Machine-learning estimates, not calculations

According to ML-predicted HSE06, an extra, interstitial C atom beside In in place of one Ga atom in β-Ga2O3 has an energy released by the reaction In_Ga(0) + C_i(0) → In_Ga–C_i(0) of 0.12 eV.
According to surrogate HSE06, the nearest-neighbour configuration of the Fe-on-Ga substitution and substitutional Be on the Ga site in zinc-blende GaP (F-43m) has a binding energy of the -2 complex of -0.34 eV.
According to estimated HSE06, Ge on C's site next to interstitial Cr in diamond has a neutral binding energy of 0.86 eV.
At the estimated HSE06 level, the nearest-neighbour configuration of the B_Si substitutional defect and an interstitial Cu atom in 4H-SiC shows a binding energy (positive if they attract) (Fermi level at the valence band's top) of 1.18 eV.
According to ML-estimated HSE06, Se on the P sublattice and the As_In substitutional defect on neighbouring sites in zinc-blende InP (F-43m) has a binding energy, neutral complex from neutral partners of 0.59 eV.
At the surrogate HSE06 level, the first-neighbour pair formed by one F atom in an interstitial position and a single Fe interstitial in silicon shows a Fermi-level-dependent binding energy at the valence band's top of -0.18 eV.
At the surrogate HSE06 level, Be on Zn's site next to Mn on Zn's site in wurtzite ZnO shows a neutral binding energy of 0.08 eV.
According to ML-estimated HSE06, the Lu_Hf-K_i pair in baddeleyite-type HfO2 has a binding energy (positive if they attract) (between neutral defects) of 5.43 eV.
At the estimated HSE06 level, Ag on Ge's site next to interstitial Na in alpha-quartz GeO2 shows an energy lowering upon pairing, Ag_Ge(-3) + Na_i(+1) → Ag_Ge–Na_i(-2) of 3 eV.
According to ML-HSE06, C on Al's site next to S on O's site in alpha-Al2O3 (R-3c) has a fixed-charge binding energy for C_Al(+2) + S_O(+3) → C_Al–S_O(+5) of 1.75 eV.
At the ML-HSE06 level, the nearest-neighbour configuration of substitutional B on the Al site and the W_Al substitutional defect in wurtzite AlN shows a binding energy of the pair in charge state -2 of 0.55 eV.
At the ML-predicted HSE06 level, the nearest-neighbour configuration of the Si-on-B substitution and Br at a site normally held by N in zinc-blende BN shows a pair binding energy at total charge +3 of -2.01 eV.
At the ML-estimated HSE06 level, a complex of Li at a Ga site and a Mn atom at an interstitial site in zinc-blende GaAs shows an equilibrium binding energy at the conduction band's bottom of 0.67 eV.
According to ML-estimated HSE06, the Ag_Zr-C_O complex in Hf0.5Zr0.5O2 in hafnia's polar orthorhombic form, with Hf and Zr in alternate (001) planes has a binding energy of the complex formed via Ag_Zr(-1) + C_O(+6) → Ag_Zr–C_O(+5) of 2.73 eV.
According to ML-HSE06, the nearest-neighbour configuration of a single Mn atom replacing Ti and Mg at a site normally held by Ti in anatase (TiO2) has a E_B (neutral) of 0.56 eV.
At the estimated HSE06 level, one Cu atom in an interstitial position and a single Li interstitial on neighbouring sites in monoclinic ZrO2 (P21/c) shows an energy gain upon Cu_i(+3) + Li_i(+1) → Cu_i–Li_i(+4) of -0.26 eV.